Neural-network predictions for real and hypothetical materials (not simulated directly).

* orthorhombic Sr₃VN₃(010) in Cmcm, from the bulk band edges: ML-DFT-r2SCAN ionization potential (IP) 2.1 eV
* Si₁₋ₓGeₓ (x = 0.28125)/GaAs heterojunction on a (001) GaAs substrate: ML-HSE06 + SOC (remark: this method failed a lab check) band offset VBM(first layer) − VBM(second layer) 0.1 eV
* tetragonal AgGaS₂(102) in I4̄2d, from the bulk band edges: ML-DFT-r2SCAN ionization potential (IP) 6.1 eV
* LaS₃ bilayer: ML-r2SCAN+rVV10 (remark: this method failed a lab check) interfacial work of separation 0.30 J/m^2
* orthorhombic Ga₄P₃ in Cmcm, neutral P vacancy defect (VP), P-rich chemical potentials: ML-DFT-r2SCAN formation enthalpy 2.0 eV
* rhombohedral LiMn₂Cr₃O₈ in R3m: ML-r2SCAN+U hole mass 4 m₀
* orthorhombic YNi₆Sn₆ in Immm: ML-DFT-r2SCAN bulk modulus B_0 127 GPa
* hexagonal CaY₃Mg₅₆Ti₄ in P6̄m2: ML-DFT-r2SCAN elastic shear modulus 25 GPa
* amorphous As73Sr27 oxynitride with 23% N: an ML model of a learned potential density (d) 4.2 g cm⁻³
* cubic Rh₂CuSb(331) in Fm3̄m: ML-RPBE S adsorption energy (RPBE) -1.1 eV
* hexagonal WS₂ (0001) on rhombohedral KLuS₂ (0001), coincidence cell 2: ML-r2SCAN+rVV10 (remark: this method failed a lab check) separation work 0.3 J/m^2
* Fe3Os on amorphous Al2O3 with 4.5 O/nm² between them: ML-DFT-r2SCAN (remark: a learned potential made the glass; this method failed a lab check) metal gate effective work function 5.1 eV